amorphous Al50Hf33Ta17 oxide | ML-r2SCAN with HSE06's shift (remark: a learned potential made the glass; this method failed a lab check) | estimated Tauc gap 5.08 eV
amorphous Si33P29Ca28Au10 oxynitride with 17% N | ML-r2SCAN with HSE06's shift (remark: a learned potential made the glass; this method failed a lab check) | estimated Tauc gap 4.96 eV
amorphous Fe95Zr5 oxide | ML-r2SCAN with HSE06's shift (remark: a learned potential made the glass; this method failed a lab check) | estimated Tauc gap 3.82 eV
a-Al-Si-O-N (cation ratio Al:Si = 84:16, N/(N+O) = 0.5) | ML-r2SCAN with HSE06's shift (remark: a learned potential made the glass; this method failed a lab check) | estimated Tauc gap 4.49 eV
a-LaYOx (La:Y = 65:35) | ML-r2SCAN with HSE06's shift (remark: a learned potential made the glass; this method failed a lab check) | estimated Tauc gap 4.98 eV
amorphous As42Sb28Te30 | ML-r2SCAN with HSE06's shift (remark: a learned potential made the glass; this method failed a lab check) | estimated Tauc gap 0.48 eV
a-Ta–Cu–Ge–Se (29 at.% Ta, 27 at.% Cu, 26 at.% Ge and 18 at.% Se) | ML-r2SCAN with HSE06's shift (remark: a learned potential made the glass; this method failed a lab check) | estimated Tauc gap 2.17 eV
a-B-Al-Ba-O-N (cation ratio B:Al:Ba = 46:29:25, N/(N+O) = 0.11) | ML-r2SCAN with HSE06's shift (remark: a learned potential made the glass; this method failed a lab check) | estimated Tauc gap 5.36 eV
a-ZrSiHfOx (Zr:Si:Hf = 57:35:8) | ML-r2SCAN with HSE06's shift (remark: a learned potential made the glass; this method failed a lab check) | estimated Tauc gap 5.40 eV
a-YBiAlOx (Y:Bi:Al = 60:30:10) | ML-r2SCAN with HSE06's shift (remark: a learned potential made the glass; this method failed a lab check) | estimated Tauc gap 3.61 eV
a-Hf0.51Y0.49Ox | ML-r2SCAN with HSE06's shift (remark: a learned potential made the glass; this method failed a lab check) | estimated Tauc gap 5.49 eV
a-Ag–Te–Se (10 at.% Ag, 24 at.% Te and 66 at.% Se) | ML-r2SCAN with HSE06's shift (remark: a learned potential made the glass; this method failed a lab check) | estimated Tauc gap 0.68 eV
amorphous B48Si34Al18 oxynitride with 47% N | ML-r2SCAN with HSE06's shift (remark: a learned potential made the glass; this method failed a lab check) | estimated Tauc gap 5.05 eV
a-Hf-Ca-O-N (cation ratio Hf:Ca = 84:16, N/(N+O) = 0.44) | ML-r2SCAN with HSE06's shift (remark: a learned potential made the glass; this method failed a lab check) | estimated Tauc gap 3.35 eV
a-Ti0.65La0.35Ox | ML-r2SCAN with HSE06's shift (remark: a learned potential made the glass; this method failed a lab check) | estimated Tauc gap 4.33 eV
a-Ta0.65Bi0.35Ox | ML-r2SCAN with HSE06's shift (remark: a learned potential made the glass; this method failed a lab check) | estimated Tauc gap 4.19 eV
a-Ti0.57Ta0.43Ox | ML-r2SCAN with HSE06's shift (remark: a learned potential made the glass; this method failed a lab check) | estimated Tauc gap 4.19 eV
a-W0.59La0.41Ox | ML-r2SCAN with HSE06's shift (remark: a learned potential made the glass; this method failed a lab check) | estimated Tauc gap 4.42 eV
amorphous Y63Hf16La11Si10 oxide | ML-r2SCAN with HSE06's shift (remark: a learned potential made the glass; this method failed a lab check) | estimated Tauc gap 5.52 eV
a-Y0.56Ge0.28Ti0.16Ox | ML-r2SCAN with HSE06's shift (remark: a learned potential made the glass; this method failed a lab check) | estimated Tauc gap 4.67 eV
a-Ge–Te–Se–S (47 at.% Ge, 19 at.% Te, 11 at.% Se and 23 at.% S) | ML-r2SCAN with HSE06's shift (remark: a learned potential made the glass; this method failed a lab check) | estimated Tauc gap 0.70 eV
a-Al0.55Y0.21La0.14Hf0.1Ox | ML-r2SCAN with HSE06's shift (remark: a learned potential made the glass; this method failed a lab check) | estimated Tauc gap 5.91 eV
a-Al0.55Hf0.31Sn0.14Ox | ML-r2SCAN with HSE06's shift (remark: a learned potential made the glass; this method failed a lab check) | estimated Tauc gap 4.72 eV
amorphous Se89Hf11 oxide | ML-r2SCAN with HSE06's shift (remark: a learned potential made the glass; this method failed a lab check) | estimated Tauc gap 4.39 eV
a-Si-Al-Y-O-N (cation ratio Si:Al:Y = 58:34:8, N/(N+O) = 0.5) | ML-r2SCAN with HSE06's shift (remark: a learned potential made the glass; this method failed a lab check) | estimated Tauc gap 4.86 eV
a-As–Se–S (15 at.% As, 75 at.% Se and 10 at.% S) | ML-r2SCAN with HSE06's shift (remark: a learned potential made the glass; this method failed a lab check) | estimated Tauc gap 1.53 eV
a-Si0.57Al0.33K0.1Ox | ML-r2SCAN with HSE06's shift (remark: a learned potential made the glass; this method failed a lab check) | estimated Tauc gap 6.51 eV
a-Ge–Te–Se (35 at.% Ge, 29 at.% Te and 36 at.% Se) | ML-r2SCAN with HSE06's shift (remark: a learned potential made the glass; this method failed a lab check) | estimated Tauc gap 0.84 eV
a-Si0.54Li0.34Zn0.12Ox | ML-r2SCAN with HSE06's shift (remark: a learned potential made the glass; this method failed a lab check) | estimated Tauc gap 5.33 eV
a-Si-B-O-N (cation ratio Si:B = 83:17, N/(N+O) = 0.11) | ML-r2SCAN with HSE06's shift (remark: a learned potential made the glass; this method failed a lab check) | estimated Tauc gap 6.43 eV
amorphous Si71B20Al9 oxynitride with 31% N | ML-r2SCAN with HSE06's shift (remark: a learned potential made the glass; this method failed a lab check) | estimated Tauc gap 5.55 eV
a-W–Ga–Te–Se (19 at.% W, 5 at.% Ga, 33 at.% Te and 43 at.% Se) | ML-r2SCAN with HSE06's shift (remark: a learned potential made the glass; this method failed a lab check) | estimated Tauc gap 1.16 eV